{"compound": "PtIr on amorphous HfO2", "method": "ML-r2SCAN", "remark": "a learned potential made the glass; this method failed a lab check", "Φ_m,eff [eV]": 5.0}
{"compound": "Fe1 O8 Rh3(001)", "space_group": "Immm, No. 71", "method": "ML-PBEsol", "specific surface energy [J/m2]": 1.3}
{"compound": "Ag2 Cl6 K1 Y1", "space_group": "R3, No. 146", "method": "ML-r2SCAN+rVV10", "m_e* [m0]": 0.5}
{"compound": "YAg5Al2", "space_group": "Immm", "method": "ML-r2SCAN", "predicted VBM–CBM gap [eV]": 0.0}
{"compound": "amorphous (In2O3)0.377(WO3)0.449(Al2O3)0.072(GeO2)0.101", "method": "ML-r2SCAN", "remark": "a learned potential made the glass", "DC dielectric constant": 13}
{"compound": "Pt2 Sc1 Zn3 Zr3", "space_group": "P-62m, No. 189", "method": "ML-r2SCAN", "shear elastic modulus [GPa]": 47}
{"compound": "Pt1 S2", "space_group": "P-3m1, No. 164", "system": "Pt-site Sc", "method": "ML-r2SCAN+rVV10 with HSE06 band edges", "remark": "further charges may be stable", "acceptor ionization energy (0/-) [eV]": 0.0}
{"compound": "Cr3C(010) (Pnma) on AlF3(01-12) (R-3c)", "method": "ML-r2SCAN+rVV10", "remark": "this method failed a lab check", "work per unit area to separate the interface into two free surfaces [J/m2]": 1.2}